Estimated by a model fitted to DFT

monoclinic HfO2, La substituting for Hf next to a F_i interstitial
functional: ML-HSE06
remark: shallow levels aren't counted
+1/0 thermodynamic level below the CBM: 5.28 eV